ZrMn$_6$Al$_6$ in Immm, No. 71
functional: ML-r2SCAN meta-GGA
vibrational contribution to the free energy at 100 K: 41.5 meV/atom

Sr3CuIrO6 in R-3c
functional: ML-r2SCAN meta-GGA
vibrational contribution to the free energy at 100 K: 49.6 meV/atom

Zn$_{32}$S$_{31}$ in P-43m, No. 215
functional: ML-r2SCAN meta-GGA
vibrational contribution to the free energy at 100 K: 34.8 meV/atom

Fr$_2$MgBr$_2$Cl$_2$ in I4/mmm, No. 139
functional: ML-r2SCAN+rVV10
vibrational contribution to the free energy at 100 K: 11.3 meV/atom

ordered Mg$_{0.25}$Cd$_{0.75}$Se in Amm2, No. 38
functional: ML-r2SCAN+rVV10
vibrational contribution to the free energy at 100 K: 18.1 meV/atom

GdNbCu$_4$O$_6$ in Pm, No. 6
functional: ML-r2SCAN meta-GGA
vibrational contribution to the free energy at 100 K: 51.1 meV/atom

NaNbMo$_2$S$_6$ in P-3, No. 147
functional: ML-r2SCAN+rVV10
vibrational contribution to the free energy at 100 K: 43.4 meV/atom

V$_4$SiSe$_4$S$_4$ in F-43m, No. 216
functional: ML-r2SCAN meta-GGA
vibrational contribution to the free energy at 100 K: 39.7 meV/atom

BaNiMn$_3$O$_8$ in P1, No. 1
functional: ML-r2SCAN+U
vibrational contribution to the free energy at 100 K: 72.1 meV/atom

ScYSe3 in P4/nnc
functional: ML-r2SCAN+rVV10
vibrational contribution to the free energy at 100 K: 21.8 meV/atom

Ir$_2$MnHf in Fm-3m, No. 225
functional: ML-r2SCAN meta-GGA
vibrational contribution to the free energy at 100 K: 21.6 meV/atom

InSbCl$_6$ in P3, No. 143
functional: ML-r2SCAN+rVV10
vibrational contribution to the free energy at 100 K: 20.6 meV/atom